Calculated results with some random noise added

Compound, Case, Functional, (2-/0) charge transition level below the CBM [eV]
m-hafnia, strontium–sulfur defect pair (Sr_Hf–S_O), approximate HSE, 2.87